Estimated by a model fitted to DFT

According to ML-predicted HSE06, a Cl–Ga defect pair (Cl(C)–Ga(C)) in 3C-SiC (remark: shallow levels aren't counted) has a (+/0) charge transition level above the VBM of 2.05 eV.

According to ML-predicted HSE06, a Sn–Sn defect pair (Sn(Mo)–Sn(Mo)) in 2H-MoS2 (space group #194) has a binding energy for neutral defects (positive if bound) of 0.04 eV.